formula, space group, case, method, ionization energy [eV]
C4H7N9, P21/c, "(001) surface, from the bulk band edges", ML-DFT (r2SCAN), 6.57
LuTiO4, P2/c, "(11-1) surface, from the bulk band edges", ML-r2SCAN+U, 6.94